Within ML-r²SCAN shifted to the HSE06 gap, Ba2Hf4O9F2 in C2/m, no. 12 is found to have a birefringence value (Δn) at λ = 589 nm of 0.041.

Sc11Ga20VO48 in F222 was studied in ML-r²SCAN shifted to the HSE06 gap, where its birefringence value (Δn) at λ = 589 nm equals 0.037.

YAl3C3 in P63/mmc was studied in ML-r²SCAN shifted to the HSE06 gap, where its birefringence value (Δn) at λ = 589 nm equals 0.35.

H16WC9N2O12 in P2_1, no. 4 was studied in ML-r²SCAN+rVV10 shifted to the HSE06 gap, where its birefringence value (Δn) at λ = 589 nm equals 0.112.

Within ML-r²SCAN shifted to the HSE06 gap, ZnTe2O5 in P3, no. 143 is found to have a birefringence value (Δn) at λ = 589 nm of 0.121.

Gd5Po6Te4O25 in P1 was studied in ML-r²SCAN+U shifted to the HSE06 gap, where its birefringence value (Δn) at λ = 589 nm equals 0.28.

Within ML-r²SCAN+rVV10 shifted to the HSE06 gap, Rb4Cd3Cl10 in I4/mmm, no. 139 is found to have a birefringence value (Δn) at λ = 589 nm of 0.0032.

Within ML-r²SCAN+rVV10 shifted to the HSE06 gap, LaBiOS2 in P4/nmm, no. 129 is found to have a birefringence value (Δn) at λ = 589 nm of 1.31.

Within ML-r²SCAN+rVV10 shifted to the HSE06 gap, Ca3Ag2Br8 in C2/m, no. 12 is found to have a birefringence value (Δn) at λ = 589 nm of 0.028.

Within ML-r²SCAN+rVV10 shifted to the HSE06 gap, Cs2Sc2USe6 in C2/m, no. 12 is found to have a birefringence value (Δn) at λ = 589 nm of 0.248.

Within ML-r²SCAN shifted to the HSE06 gap, Y2Mg3Cu2Se7 in Cmcm, no. 63 is found to have a birefringence value (Δn) at λ = 589 nm of 0.107.

AuReF6 in Pba2 was studied in ML-r²SCAN+rVV10 shifted to the HSE06 gap, where its birefringence value (Δn) at λ = 589 nm equals 0.45.

Within ML-r²SCAN+rVV10 shifted to the HSE06 gap, Hf6H18F2O6P2Pd in Cc, no. 9 is found to have a birefringence value (Δn) at λ = 589 nm of 0.164.

Within ML-r²SCAN+rVV10 shifted to the HSE06 gap, C7HClKIO4 in P2_1/c, no. 14 is found to have a birefringence value (Δn) at λ = 589 nm of 0.49.

TlInP2S7 in C2, no. 5 was studied in ML-r²SCAN+rVV10 shifted to the HSE06 gap, where its birefringence value (Δn) at λ = 589 nm equals 0.159.

BaGa2SiSe6 in P1, no. 1 was studied in an ML model of an independent-particle absorption spectrum (r²SCAN, shifted to HSE06's gap), where its birefringence value (Δn) at λ = 589 nm equals 0.072.

GeNb2O6 in C2/c, no. 15 was studied in ML-r²SCAN shifted to the HSE06 gap, where its birefringence value (Δn) at λ = 589 nm equals 0.238.

MnLu2Te4 in R-3m, no. 166 was studied in ML-r²SCAN+rVV10 shifted to the HSE06 gap, where its birefringence value (Δn) at λ = 589 nm equals 0.148.

Within ML-r²SCAN shifted to the HSE06 gap with spin–orbit coupling, ordered HoHf1.5Ti1.5Bi3O12 in Pc, no. 7 is found to have a birefringence value (Δn) at λ = 589 nm of 0.058.

Within ML-r²SCAN shifted to the HSE06 gap, AlAg2BMoS7 in Pm, no. 6 is found to have a birefringence value (Δn) at λ = 589 nm of 0.66.

TlAg3Ge3Au2O12 in Pnnm, no. 58 was studied in ML-r²SCAN+U shifted to the HSE06 gap, where its birefringence value (Δn) at λ = 589 nm equals 0.240.

Within ML-r²SCAN+U shifted to the HSE06 gap, As2O2F3 in P-1, no. 2 is found to have a birefringence value (Δn) at λ = 589 nm of 0.120.

C17H15BrSe3S in P-1 was studied in ML-r²SCAN+rVV10 shifted to the HSE06 gap, where its birefringence value (Δn) at λ = 589 nm equals 0.58.

Within an ML model of an independent-particle absorption spectrum (r²SCAN+rVV10, shifted to HSE06's gap), CsBaPrTeS2 in Cmcm, no. 63 is found to have a birefringence value (Δn) at λ = 589 nm of 0.159.

Within ML-r²SCAN+U+rVV10 shifted to the HSE06 gap, Cs2CoCl5 in Imm2, no. 44 is found to have a birefringence value (Δn) at λ = 589 nm of 0.207.

Within ML-r²SCAN shifted to the HSE06 gap, Cs4ThO4 in C2/m, no. 12 is found to have a birefringence value (Δn) at λ = 589 nm of 0.067.

Within ML-r²SCAN shifted to the HSE06 gap, Ga2S3 in P6_3cm, no. 185 is found to have a birefringence value (Δn) at λ = 589 nm of 0.050.

S15H16Cl2B2Pd in P-1 was studied in ML-r²SCAN+rVV10 shifted to the HSE06 gap, where its birefringence value (Δn) at λ = 589 nm equals 0.31.

Within ML-r²SCAN shifted to the HSE06 gap, Ca3Al2N4 in Cmce, no. 64 is found to have a birefringence value (Δn) at λ = 589 nm of 0.044.

Sb28H32ClCuN8S4 in I-4, no. 82 was studied in ML-r²SCAN+rVV10 shifted to the HSE06 gap, where its birefringence value (Δn) at λ = 589 nm equals 0.29.

BVS4 in C2, no. 5 was studied in ML-r²SCAN+rVV10 shifted to the HSE06 gap, where its birefringence value (Δn) at λ = 589 nm equals 0.95.

ordered CrIn0.25Ga0.75F6 in P-6m2, no. 187 was studied in ML-r²SCAN shifted to the HSE06 gap, where its birefringence value (Δn) at λ = 589 nm equals 0.0112.